Neural-network predictions for possibly hypothetical materials.

crystal	space group	method	remark	result
SiAlZrPOxNy glass (Si:Al:Zr:P = 43:31:15:11, O:N = 73:27)	-	ML-r2SCAN+rVV10	a learned potential made the glass	elastic modulus 127 GPa
CrGeO4 (114)	I-4	ML-r²SCAN	-	specific surface energy 0.8 J m-2